Crystal; Method; Remark; ΦBn [eV]
P63/mcm Mn5Ge3(0001) on F-43m InP(110), fit 4; ML-r²SCAN+rVV10 with HSE06 band edges; this method failed a lab check; 0.39
Cr₂AlC(0001) on an Ag₂BaSnSe₄(001) substrate; ML-r²SCAN+rVV10 with HSE06 band edges; this method failed a lab check; 0.82
Nb(110) on a SiC₂N₄(100) substrate; ML-r²SCAN+rVV10 with HSE06 band edges; this method failed a lab check; 2.78
V₃Ge(100) on a RbSmS₂(10-14) substrate; ML-r²SCAN+rVV10 with HSE06 band edges; "this method failed a lab check; 4f levels left out"; 0.52
I4/mcm W2B(101) on Pm-3m Ca3PN(110); ML-r²SCAN+rVV10 with HSE06 band edges; this method failed a lab check; 0.75
Ru(10-11) on a BaZrO₃(100) substrate, fit 2; ML-r²SCAN+rVV10 with HSE06 band edges; this method failed a lab check; 1.77
Im-3m Nb(110) on Fm-3m LiI(110); ML-r²SCAN+rVV10 with HSE06 band edges; this method failed a lab check; 1.64
HoHg(111) on a Ba₅Ta₄O₁₅(0001) substrate; ML-r²SCAN+rVV10 with HSE06 band edges; "this method failed a lab check; 4f levels left out"; 0.38